Crystal; Space group; System; Method; Remark; Result
(100)-oriented GeSe2 surface; #14; -; ML-RPBE; -; DFT (RPBE) adsorption energy for N* 2.05 eV
AgCsICl; #9; -; ML-HSEsol; -; static ε_r 6.50
amorphous Si65Y23Mg12 oxynitride with 30% N; -; -; ML-r2SCAN with HSE06's shift; "a learned potential made the glass; this method failed a lab check"; estimated Tauc gap 5.04 eV
Zn2P7; C2/m; -; ML-r2SCAN; -; ε_inf 10.8
Zr3Zn3O; #227; Zn_Zr + Zr_Zn antisite pair, charge: 0; ML-r2SCAN; -; ΔE for site exchange of a nearby atom pair 2.71 eV
HfS2; R-3m; Ag on S's site, in the growth that favours it most; ML-r2SCAN+rVV10 with HSE06 band edges; further charges may be stable; defect formation energy at mid-gap 1.44 eV
Zn(0001) on HfGeO4(001) (scheelite structure); -; -; ML-r2SCAN+rVV10 with HSE06 band edges; -; electron injection barrier 1.32 eV
La3YSe6; #14; -; ML-r2SCAN+rVV10; -; hole effective mass 0.83 mₑ
Ca2Nb3O8; C2/m; -; ML-r2SCAN+rVV10; -; bulk modulus B 133 GPa
1L-HfS2 in contact with Ru(11-20); -; -; ML-r2SCAN+rVV10; -; rigid work of separation 2.78 J/m²
(101)-oriented Rb4Te3Se3 surface; #1; -; ML-r2SCAN+rVV10; -; surface energy σ 0.28 J/m²
LaNb11; I41/amd; (110) surface; ML-r2SCAN; -; surface energy σ 1.85 J/m²